# Estimates from a network trained on simulations

Calculations on BaAg8Zn4 in I4/mmm with ML-DFT-r2SCAN yield a minimum principal-axis bare plasma energy ħω_p,min of 5.40 eV.
Calculations on InMgPt$_4$Sc$_2$ in P1 with ML-DFT-r2SCAN yield a product of electrical resistivity ρ and carrier mean free path λ of 15.9 ×10⁻¹⁶ Ω m².
With ML-DFT-r2SCAN, we obtain for Ag$_2$Ga$_{21}$Ir$_{14}$Sr$_{13}$Zn in P6/mmm a Pugh's ratio B/G of 2.24.
With ML-DFT-r2SCAN, we obtain for In$_2$LaZn$_2$ in I4/mmm an interband ε$_2$ at 5 eV of 6.40.